Output of a DFT surrogate for known or invented materials.

Tl6RbGeBi7S15 (P-1) by ML-HSE06 => predicted band gap 1.45 eV
RbSr4F10 (I4/mmm) by ML-HSE06 => predicted band gap 0.10 eV
EuTi3Tc8O32 (C2/m) by ML-HSE06 => predicted band gap 0.00 eV
VGa2Sb6P3O28 (R-3m) by ML-DD-RSH-CAM with spin-orbit coupling => predicted band gap 5.53 eV
ordered ZnSe0.5S0.5 (Pna2_1) by ML-HSE06 => predicted band gap 2.96 eV
Mg15NiO16 (Im-3m) by ML-HSE06 => predicted band gap 5.55 eV
NiZrTe2 (P3m1) by ML-HSE06 => predicted band gap 0.08 eV
B2O3 (P3_121) by ML-GW (G0W0@HSE06) => predicted band gap 10.91 eV
LiMnPbCl5 (C2/c) by ML-HSE06 => predicted band gap 4.82 eV
CaLu2VTe4 (P-3m1) by ML-HSE06 => predicted band gap 0.91 eV
C14H8Br2N2S2Re (P-1) by ML-HSE06 => predicted band gap 2.24 eV
Sr11Ge3TePdO21 (Pmm2) by ML-evGW0 => predicted band gap 3.88 eV
Bi24V2O41 (C2) by ML-HSE06 => predicted band gap 3.44 eV
Ti5Ga2CoNi9Sn (P4/mmm) by ML-HSE06 => predicted band gap 0.00 eV
NiPSe3 (C2/m) by ML-HSE06 => predicted band gap 2.23 eV
Ra2Be2CuHgO6 (P-1) by ML-HSE06 => predicted band gap 3.33 eV
MgCl2 (Fm-3m) by ML-PBE0 => predicted band gap 7.32 eV
LaMgAl4Zn2Ag8 (Pmn2_1) by ML-HSE06 => predicted band gap 0.00 eV
Hg2GeTe4 (I-4) by ML-G0W0 with spin-orbit coupling => predicted band gap 0.64 eV
Hg4ZnBr10 (R-3m) by ML-DD-r2SCANH with spin-orbit coupling => predicted band gap 3.51 eV
Rb4B9S9 (P1) by ML-GW (G0W0@r2SCAN) => predicted band gap 5.06 eV
Sr4ScGaRh2O10 (P1) by ML-HSE06 => predicted band gap 3.32 eV
RaMg2Sc2Pa2O10 (P-1) by ML-HSE06 => predicted band gap 1.22 eV
Ba3CoB2Ru2O12 (C2/m) by ML-HSE06 => predicted band gap 1.74 eV
Ag3BiSO2 (P-1) by ML-HSE06 => predicted band gap 1.84 eV
KBa3SbTe2 (Cc) by ML-HSE06 => predicted band gap 1.99 eV
Rb2C6O4Br2·2H2O (P2_1/c) by ML-HSE06 => predicted band gap 2.36 eV
Ca2CuInGeAs (P2_1/m) by ML-HSE06 => predicted band gap 0.00 eV
Ba2SrTiO5 (C2) by ML-GW (G0W0@r2SCAN) => predicted band gap 4.97 eV
TlTcAu2F11 (C2) by ML-HSE06 => predicted band gap 2.27 eV
Ca4TaO4 (P4/nmm) by ML-HSE06 => predicted band gap 0.00 eV
Cu2SnO3 (Imm2) by ML-HSE06 => predicted band gap 0.04 eV